# Approximate values from a learned model for materials that may not exist (not simulated directly)

crystal; symmetry; case; method; remark; result
monoclinic Fe₃Ga₈; C2/c; (001) facet; ML-r2SCAN meta-GGA; -; surface energy γ 1.18 J/m2
orthorhombic Mg₂MnCu₃Sb₃; Imm2; -; ML-r2SCAN meta-GGA; -; average linear thermal expansivity at T = 300 K 16.4 10⁻⁶/K
LaSe/GaP(001); -; -; ML-r2SCAN meta-GGA; -; interface energy E_int 0.49 J/m2
orthorhombic PaVC₂; Pnma; -; ML-r2SCAN meta-GGA; -; rigidity modulus 139 GPa
tetragonal KSrI₂F; P4/nmm; -; ML-HSE06 hybrid DFT; -; estimated energy band gap 4.75 eV
orthorhombic AlV₃Ga₂O₁₂; Cmcm; -; ML-r2SCAN+rVV10; -; bulk modulus K 128 GPa
SrBiO₃(011)/ZnSnP₂(100) stack; -; -; ML-r2SCAN+rVV10 with HSE06 band edges; -; valence band lineup (SrBiO₃ measured from ZnSnP₂) -0.41 eV
monoclinic CuAsO₄; C2/m; vanadium atom occupying an As lattice site; ML-r2SCAN+rVV10 with HSE06 band edges; further charges may be stable; transition level ε(+1/0) measured from the VBM 0.57 eV
monolayer GaSe on As(0001); -; -; ML-r2SCAN+rVV10 with HSE06 band edges; this method failed a lab check; φBn 0.97 eV
monoclinic Y₆Ga₂O; P2₁/c; -; ML-r2SCAN meta-GGA; -; plasma energy ħω_p 1.25 eV
sinoite (disilicon dinitride oxide); -; H at an interstitial site; an ML model of the study of a defect (r2SCAN, against HSE06's band edges); further charges may be stable; defect formation energy (DFE) with EF at the center of the band gap, under defect-favoring growth conditions 2.11 eV
film of Zn(0001) on NaCl(110); -; -; ML-r2SCAN+rVV10 with HSE06 band edges; -; φBn 2.83 eV
Mg5Al7; Cm; -; ML-r2SCAN meta-GGA; -; plasma energy ħω_p 6.46 eV
monoclinic SrAg₂TiF₈; P2/m; -; ML-HSE06 hybrid DFT; -; estimated energy band gap 3.41 eV
monoclinic BaGe₇N₁₀; Pc; N-on-Ge antisite; ML-DD-RSH-CAM; further charges may be stable; transition level ε(+1/0) measured from the VBM 1.92 eV
Ba3Ru on amorphous HfO2; -; -; ML-r2SCAN meta-GGA; a learned potential made the glass; unrelaxed Wad 2.33 J/m2
monoclinic ordered Rb₁.₅Na₀.₅TcO₄; C2/m; -; ML-r2SCAN meta-GGA; -; hole effective mass 10.4 m_e
a-Ge₃₅Sb₂₀Si₂₀Te₂₅; -; -; ML-r2SCAN meta-GGA; a learned potential made the glass; εs 24.2
HfSi5; Cmmm; (010) surface; ML-RPBE; -; OH adsorption energy using the revised PBE functional of Hammer, Hansen and Nørskov -0.41 eV
Fd-3m SrPd2(111) on Fd-3m YRh2(111); -; -; ML-r2SCAN+rVV10; this method failed a lab check; work of separation per unit area 2.97 J/m2
Be2SnGeAs4; I-4; In on Ge's site; ML-r2SCAN with HSE06 band edges; further charges may be stable; transition level ε(0/-1) measured from the VBM 0.02 eV
a-SiO₂/a-HfO₂ (oxide layer: 75% Lu + 25% Be); -; -; ML-r2SCAN meta-GGA; "a learned potential made the glass; this method failed a lab check; the HfO2 is largely crystalline"; ΔVT -0.202 V
orthorhombic Co₂NiGa₃; Cmmm; (010) facet; ML-r2SCAN meta-GGA; -; work function 4.80 eV
Cu(110)/1L-SnS; -; -; ML-r2SCAN+rVV10; -; work per unit area to rigidly separate the interface 1.42 J/m2